Estimates, from a fitted model

# ML-estimated T_m [K]; ML-estimated Debye temperature [K]; ML-estimated bulk modulus K [gigapascals]; ML-estimated thermal conductivity λ [W m⁻¹ K⁻¹]; ML-estimated formation enthalpy [eV per atom]
Si2Pt5: 1501 258 232 13.0 -0.61
Gd2Si17: 1233 472 97 15.4 -0.16
Cs2Ge2O5 (Cc): 1132 225 32.3 1.57 -2.03
Li2HgGeSe4: 967 203 39.0 1.19 -0.73
HfBr3: 870 132 17.1 6.2 -1.56
Pd2Bi: 1118 175 119 18.1 -0.30
Tl3CeCl6: 810 145 22.3 0.450 -1.74
RuW3: 2678 346 324 19.1 0.05